# Approximate values from a learned model for known or invented materials (not calculations)

We ran ML-r²SCAN+U on YNi3Cr4Br12 in Im-3 and found that its avg. Im ε_inter for λ from 800 to 2500 nm is 2.4. We ran ML-r2SCAN on Sr2IrGa3 in P63/mmc, No. 194 and found that its avg. Im ε_inter for λ from 800 to 2500 nm is 25.5. We ran ML-r2SCAN on TiVRuAl in P1 and found that its avg. Im ε_inter for λ from 800 to 2500 nm is 30.0. When Ti2V2FeCo2Pt in R-3m, No. 166 is calculated with ML-r2SCAN, the avg. Im ε_inter for λ from 800 to 2500 nm is 35.8. When Sr2PdAl7 in P-4m2, No. 115 is calculated with ML-r2SCAN, the avg. Im ε_inter for λ from 800 to 2500 nm is 28.4. We ran ML-r2SCAN on CrMn2Pd in Fm-3m, No. 225 and found that its avg. Im ε_inter for λ from 800 to 2500 nm is 17.9. We ran ML-r2SCAN on Sr5LaMgIn6Pd3 in Cmmm, No. 65 and found that its avg. Im ε_inter for λ from 800 to 2500 nm is 33.8. We ran ML-r2SCAN on Sc6CuAs2Se3 in C2/m and found that its avg. Im ε_inter for λ from 800 to 2500 nm is 22.7. We ran ML-r2SCAN on Pd6NiSb in P4/mmm, No. 123 and found that its avg. Im ε_inter for λ from 800 to 2500 nm is 56.7. When Sc2Ga2Rh3Au3O2 in I4/mmm is calculated with ML-r2SCAN, the avg. Im ε_inter for λ from 800 to 2500 nm is 27.5. When Y2TiPt2 in P4/mbm is calculated with ML-r2SCAN, the avg. Im ε_inter for λ from 800 to 2500 nm is 39.1. We ran ML-r2SCAN on Y2Cu2Ti in P4/mbm and found that its avg. Im ε_inter for λ from 800 to 2500 nm is 42.7. We ran ML-r2SCAN on La4NTePd2 in P2/m and found that its avg. Im ε_inter for λ from 800 to 2500 nm is 19.2. We ran ML-r2SCAN on CaMg2ZrSi5 in Cm, No. 8 and found that its avg. Im ε_inter for λ from 800 to 2500 nm is 27.8. We ran ML-r2SCAN on Sr4IrPd in P4/mmm, No. 123 and found that its avg. Im ε_inter for λ from 800 to 2500 nm is 22.5. When Ti4V3Mo4C8 in Pmm2, No. 25 is calculated with ML-r2SCAN, the avg. Im ε_inter for λ from 800 to 2500 nm is 39.0.